| Compound | Space group | Theory | Electron band mass [mₑ] |
|---|---|---|---|
| monoclinic C7H5NbOSe | No. 4 | ML-r²SCAN+rVV10 | 4.9 |
| NaYP4O12 | P21/c | ML-r²SCAN | 0.55 |
| tetragonal KCeOTe | No. 129 | ML-r²SCAN | 7.6 |
| orthorhombic CsHC4O4Br2 | No. 57 | ML-r²SCAN+rVV10 | 4.0 |
| monoclinic Li11HfP5 | No. 8 | ML-r²SCAN | 0.74 |
| K3Rb3Ag2P4N4O24 | R32 | ML-r²SCAN | 7.1 |
| P10H27C36IN3 | Pna21 | ML-r²SCAN+rVV10 | 5.6 |
| FrLaCdTe3 | Cmcm | ML-r²SCAN+rVV10 | 0.57 |
| CaB2S4 | R-3 | ML-r²SCAN+rVV10 | 1.89 |
| orthorhombic Ag2HgGeS4 | No. 33 | ML-r²SCAN | 0.156 |
| SnGe3Se4 | R3m | ML-r²SCAN+rVV10 | 0.276 |
| orthorhombic Rb2MoO2F4 | No. 40 | ML-r²SCAN | 14.8 |
| monoclinic CsAuI2Br | No. 12 | ML-r²SCAN+rVV10 | 0.211 |
| orthorhombic LiLu2IF6 | No. 69 | ML-r²SCAN, without spin-orbit coupling, over all directions | 0.63 |
| monoclinic Sr6Ni4O13 | No. 12 | ML-r²SCAN+U | 4.2 |
| hexagonal Mg3(BS3)P | No. 194 | ML-r²SCAN | 0.56 |